Estimates, from a fitted model

Columns: ML-estimated fundamental gap [eV]; ML-estimated melting point [K]
LiSnB3S6: 2.7 957
CsTb2K3Se5: 2.4 1362
Li1.84Na0.16IrO3: 0.34 1286
Nd3BiS6: 1.5 1682
Ba0.37Sr0.63TiO3: 3.4 2045
Mg0.6Ni0.4O: 3.9 2395
CdBrCl: 5.0 816
CsRh9(Cd2S9)2: 1.3 1497
PrMnBO5: 2.1 1680
KInSe1.9S0.1: 2.5 1044
PIrBr: 1.4 1207
ZnS0.3Se0.7: 2.8 1743
R3 Ba3Eu4O9: 3.5 2160
CeS0.27Cl3O8.73: 4.4 457
NaCl0.97I0.03: 8.0 1037
C2/m BiSb2O4I: 2.2 1008